Output of a DFT surrogate for known or invented materials (not calculations)

[ML-r2SCAN meta-GGA] Br impurity in Ag at T = 900 K: segregation free energy at grain boundaries (ΔF_seg) = -0.49 eV
[ML-r²SCAN+rVV10] RbInCrCl6 (20-1) surface (space group C2), from the bulk band edges: ionization potential (IP) = 5.19 eV
[ML-r2SCAN meta-GGA] GaPO3Te (space group P1): high-frequency dielectric constant = 3.78
[ML-r2SCAN meta-GGA] largely disordered Cr3Pb–a-HfO2 interface, with 2 interfacial O atoms per nm² (remark: a learned potential made the glass; this method failed a lab check): effective work function (EWF) = 4.18 eV
[ML-r2SCAN meta-GGA] NaCo2Se3 (space group Cmcm), T/K = 300: lattice thermal conductivity without isotope scattering = 0.79 W/mK
[ML-r²SCAN+rVV10] CoFeTe4 (space group P2_1/c), pair of Te_Co and Co_Te antisite defects, charge: 0: defect formation energy E_form of a closely spaced antisite pair = 3.28 eV
[ML-r2SCAN meta-GGA] Ru2MnSi (111) surface (space group Fm-3m): vacuum work function = 4.34 eV
[an ML model of a dielectric-dependent hybrid with spin–orbit coupling] NaTaO3/LaScO3 heterojunction, pseudomorphic on KTaO3(001) (remark: this method failed a lab check): valence band offset of NaTaO3 with respect to LaScO3 = -0.12 eV